Machine-learning estimates, not calculations

Formula; Method; Remark; Work of separation [J/m^2]
cubic RhSi (110) on top of cubic TaN (100); ML-estimated r2SCAN+rVV10; -; 2.37
cubic NiAl (110) on top of rhombohedral InF3 (01-12); ML-estimated r2SCAN+rVV10; this method failed a lab check: work of separation; 1.1
orthorhombic SrNbO3 (010) on top of cubic SrHg (100); ML-estimated r2SCAN+rVV10; -; 2.04
orthorhombic YF3 (010) on top of monoclinic BaBiO3 (10-1); ML-estimated r2SCAN+rVV10; -; 0.96
cubic ThN (110) on top of trigonal Ta2N (10-10); ML-estimated r2SCAN+rVV10; -; 3.59
rhombohedral PdCoO2 (01-12) on top of orthorhombic Ni3B (010); ML-estimated r2SCAN+rVV10; -; 2.97
tetragonal YB4 (100) on top of tetragonal Ni2B (110); ML-estimated r2SCAN+rVV10; -; 3.63
hexagonal Ti2GaN (0001) on top of rhombohedral Sr3P2O8 (0001); ML-estimated r2SCAN+rVV10; this method failed a lab check: work of separation; 0.46
P6/mmm ThIr5(10-10) on Fm-3m Cu(100); ML-estimated r2SCAN+rVV10; -; 3.77
cubic VTc (100) on top of tetragonal ZrSiO4 (110); ML-estimated r2SCAN+rVV10; this method failed a lab check: work of separation; 2.15
hexagonal TiSe (10-10) on top of cubic LaPb3 (110); ML-estimated r2SCAN+rVV10; -; 1.15
rhombohedral LiPb (11-20) on top of orthorhombic ScAlO3 (110); ML-estimated r2SCAN+rVV10; this method failed a lab check: work of separation; 1.09
orthorhombic MoGe2 (101) on top of cubic BN (100); ML-estimated r2SCAN+rVV10; this method failed a lab check: work of separation; 2.49
tetragonal Co2B (101) on top of monoclinic BaTi2O5 (10-1); ML-estimated r2SCAN+rVV10; this method failed a lab check: work of separation; 1.36
Ce(111) on HfC(110) (rock salt structure); ML-estimated r2SCAN+rVV10; this method has passed no lab check, and failed one on pairs that react; 4.09
hexagonal NiAs (10-10) on top of hexagonal Ru7B3 (0001); ML-estimated r2SCAN+rVV10; -; 3.3
interface between Ce (111) and molybdenum disilicide-structured MoSi2 (101); ML-estimated r2SCAN+rVV10; this method has passed no lab check, and failed one on pairs that react; 3.28
monoclinic Ta2Se3 (10-1) on top of cubic Cu3NbS4 (110); ML-estimated r2SCAN+rVV10; this method failed a lab check: work of separation; 0.47
monoclinic Nb6C5 (11-1) on top of cubic Cs (110); ML-estimated r2SCAN+rVV10; -; 0.99
cubic RuAl (100) on top of orthorhombic CoB (001); ML-estimated r2SCAN+rVV10; -; 5.31
trigonal TiTe2 (0001) on top of tetragonal TiAl3 (001); ML-estimated r2SCAN+rVV10; -; 1.38
P6/mmm VB2(10-11) on P4/mmm TiAl(110); ML-estimated r2SCAN+rVV10; -; 3.66
cubic AlP (110) on top of tetragonal LiOH (001); ML-estimated r2SCAN+rVV10; -; 0.22
P4/mbm Nb3B2(110) on Im-3m Nb(110); ML-estimated r2SCAN+rVV10; -; 5.44
interface between CuPd (110) and ζ-Fe2N-structured W2C (111); ML-estimated r2SCAN+rVV10; this method has passed no lab check, and failed one on pairs that react; 3.66
monoclinic Pd7Se2 (001) on top of cubic PbTiO3 (110); ML-estimated r2SCAN+rVV10; this method failed a lab check: work of separation; 1.08
interface between Sr (111) and MoSi-ended A15-structured Mo3Si (001); ML-estimated r2SCAN+rVV10; this method has passed no lab check, and failed one on pairs that react; 2.03
hexagonal Cd (0001) on top of hexagonal Nb2AlC (0001); ML-estimated r2SCAN+rVV10; -; 3.36
cubic HfC (100) on top of hexagonal HfB2 (0001); ML-estimated r2SCAN+rVV10; -; 3.98
orthorhombic Nb2C (100) on top of orthorhombic NiSb2 (101); ML-estimated r2SCAN+rVV10; -; 2.48
hexagonal PtSn (10-10) on top of trigonal Ho2O2Se (0001); ML-estimated r2SCAN+rVV10; this method failed a lab check: work of separation; 0.61
interface between Ru (0001) and aluminium diboride-structured MgB2 (10−11); ML-estimated r2SCAN+rVV10; this method has passed no lab check, and failed one on pairs that react; 4.01